Rough figures, taken from calculations and perturbed at random.

With approximate DFT-HSE06, the metastable E$_{CBM}$ - E(+/0) for the Vac$_{Se}$–Cl$_{Se}$ pair in ZnSe (remark: the host may rearrange around Cl_Se–v_Se(+1); the host may rearrange around Cl_Se–v_Se(0)) is 0.53 eV.
Approximate r2SCAN+rVV10 with HSE06 band edges puts the E$_v$(CaSO$_4$) - E$_v$(Bi$_4$Te$_3$) for the CaSO$_4$ (001) [Cmcm]/Bi$_4$Te$_3$ (10$\bar{1}$1) [R$\bar{3}$m] heterojunction at about -4.04 eV.
If you need the partitioning energy (bulk AlN minus bulk GaN) for cadmium substituted for aluminum or gallium at the interface between AlN and the GaN(0001) substrate (2.85 x 10^14 cm^-2), approximate DFT-HSE06 gives about 0.01 eV.
Applied to a Σ = 3 (112) boundary in molybdenum with one O_Mo per 2× cell at the site of large free volume, approximate r2SCAN (Ansatz, on a learned potential's structure, mesh ang: 48) gives the energy of segregation per defect as -0.1 eV.
The approximate HSE06 + SOC functional places the E$_c$(MgS$_{0.4375}$Te$_{0.5625}$) - E$_c$(ZnTe) for the ZnTe/MgTe$_{0.5625}$S$_{0.4375}$ interface, (001) orientation, at the in-plane lattice constant of ZnTe at about -0.4 eV.
When the ZrO$_2$ (100) [P4$_2$/nmc]/SnO (001) [P4/nmm] heterojunction is treated with approximate r2SCAN+rVV10 with HSE06 band edges, the E$_v$(ZrO$_2$) - E$_v$(SnO) is -2.75 eV.
Question: For Ge on La's site next to N on O's site in hexagonal La2O3 (P-3m1) (remark: Ge_La–N_O(+8) may not be converged; the host may rearrange around N_O(+7); N_O(+7) may not be converged), what is the association energy (isolated defects minus complex) for Fermi level at the host's own trapped hole's level in approximate DFT-HSE06? Answer: -0.2 eV.
For the E$_c$(In$_{0.5}$Al$_{0.5}$As) - E$_c$(InP) of the In$_{0.5}$Al$_{0.5}$As/InP(001) heterojunction, approximate DFT-HSE06 yields about 0.19 eV.
